Estimates, from a fitted model

Columns: ML-estimated Debye temperature [K]; ML-estimated fusion temperature [kelvin]; ML-estimated formation enthalpy [eV/atom]
KTbNiSn2Pb2 | 167 1000 -0.44
GdOPdSe | 237 1700 -2.08
Sb$_2$Ir$_{2.625}$Rh$_{0.875}$S$_2$ | 241 1500 -0.41
Cu$_3$Ba$_2$RbTe$_6$ [Fmmm] | 170 1100 -0.88
MgP$_6$Si$_6$ | 507 1400 -0.33
Bi$_2$Mg$_2$Sr | 225 1300 -0.68
Rh$_{0.85}$Ir$_{0.15}$ [Fm$\bar{3}$m] | 473 2200 0.00
Cu$_{0.99}$Pd$_{0.01}$ | 343 1300 -0.01
NaNi$_2$Se$_2$ | 226 1100 -0.56
SnLaP$_3$ | 297 1300 -0.79
Zr0.89V0.11 | 216 1600 -0.03
Mg3Mn2Ga18 | 285 700 -0.14
InV$_2$C | 477 1900 -0.38
VRbTeO$_6$ | 344 1200 -1.88
Ba$_{0.21}$Sr$_{0.79}$Sn$_3$ | 187 960 -0.49
CeB2Sc3 | 365 1600 -0.47